Learned estimates of DFT results for real and hypothetical materials (not first-principles results):

Formula, Symmetry, Case, Method, Remark, Result
C2/c CaAl4O7(100) on I-4 Cu2ZnSnS4(001), -, -, ML-r2SCAN+rVV10 with HSE06 band edges, -, valence-band offset (CaAl4O7 minus Cu2ZnSnS4) -2.70 eV
BiInO3/SrHfO3 on LaInO3(001), -, -, an ML model of a dielectric-dependent hybrid + spin-orbit coupling, this method failed a lab check, valence-band offset (BiInO3 minus SrHfO3) 1.11 eV
Mo2(AsO4)(As2O7), C2, (021) surface, ML-r2SCAN+U, -, IP 6.75 eV
C13H10BrN3, P21, at 300 K, ML-r2SCAN+rVV10, -, κ_L (isotopically pure) 1.37 W/(m K)
Hf6RhSb2, "P-62m, hexagonal", (11-21)-oriented surface, ML-r²SCAN, -, surface energy per unit area 1.73 J m⁻²
"ZrYOxNy glass (Zr:Y = 80:20, O:N = 53:47)", -, -, ML-r2SCAN+rVV10, a learned potential made the glass, formation energy per atom -2.71 eV/atom
Zn3O(SO4)2, "P2_1/m, monoclinic", point defect C_O, ML-HSE, further charges may be stable, trap level E_t − E_v (0/-1) 3.83 eV
Be3Al2C3, "Cm, monoclinic", -, ML-r²SCAN, -, shear modulus G 155 GPa
NaAg2TaSeS3, "Pmn2_1, orthorhombic", -, ML-r2SCAN+rVV10, -, effective mass of a hole (m*_h) 1.14 m_e
"Si/Si0.15625Ge0.84375 heterojunction, (001) orientation, at the in-plane lattice constant of Ge", -, -, ML-HSE06 + spin-orbit coupling, this method failed a lab check, conduction-band offset (Si0.15625Ge0.84375 minus Si) 0.78 eV
LaTa5O14, "C2/c, monoclinic", "point defect O_i, optimal growth conditions for forming the defect", ML-r2SCAN with HSE06 band edges, further charges may be stable, formation energy ΔE_f with the Fermi level at the center of the bandgap 2.11 eV
melt-quenched amorphous HfAlTaOx (Hf:Al:Ta = 56:33:11), -, -, ML-r2SCAN+rVV10, a learned potential made the glass, formation energy per atom -3.49 eV/atom
Ti3S2AuInC2, "P2/m, monoclinic", (110)-oriented surface, ML-r²SCAN, -, surface energy per unit area 0.78 J m⁻²
Zr-terminated Zr2SnC(0001) (211 MAX type)/Rh(111) interface, -, -, ML-r2SCAN+rVV10, this method failed a lab check, interfacial work of separation 5.62 J m⁻²
Sc5Sn3 on top of InGaP2(110), -, -, ML-r2SCAN with HSE06 band edges, this method failed a lab check, Schottky barrier height for electrons 0.71 eV
Zr2CS2, "P-3m1, trigonal", (10-10)-oriented surface, ML-r2SCAN+rVV10, -, E_vac − E_F 5.47 eV
alpha-Cr, -, Zr in dilute solid solution, ML-r²SCAN, -, solution energy relative to the elemental solute 1.79 eV
CsH(110)/NaInS2(10-14) interface, -, -, ML-r2SCAN+rVV10 with HSE06 band edges, -, valence-band offset (CsH minus NaInS2) 0.32 eV
B-terminated TaB2(0001) (aluminium diboride type)/Ba(110) interface, -, -, ML-r2SCAN+rVV10, this method failed a lab check, interfacial work of separation 2.62 J m⁻²
Rb4NaLiAl2F12, "P1, triclinic", "(010)-oriented surface, from the bulk band edges", ML-r²SCAN, -, IP 7.45 eV
Ba4Sr2Ca3Zn3, "I-4, tetragonal", "point defect V_Sr^{×}, Sr-rich regime", ML-r2SCAN+rVV10, -, defect formation energy 1.01 eV
Ca2Au2Bi, Cmmm, -, ML-r²SCAN, -, electron-phonon resistivity at 300 K 24.6 micro-ohm cm
HfW2(111)/AlF3(11-20) stack, -, -, ML-r2SCAN+rVV10, this method failed a lab check, interfacial work of separation 1.46 J m⁻²
Ta(110) on TaB(101) (CrB structure), -, -, ML-r2SCAN+rVV10, this method failed a lab check, interfacial work of separation 4.90 J m⁻²